- Na2SHCl (space group P4/nmm): ML-r²SCAN+rVV10 basal-plane hole effective mass 1.59 m_0
- Cr2GdNaO8 (space group I-4m2): ML-r2SCAN basal-plane hole effective mass 4.5 m_0
- AlAgCs2As2 (space group P4_2/m): ML-r²SCAN+rVV10 basal-plane hole effective mass 1.20 m_0
- MnZn2Rb3F9 (space group P-3m1): ML-r²SCAN+U basal-plane hole effective mass 3.7 m_0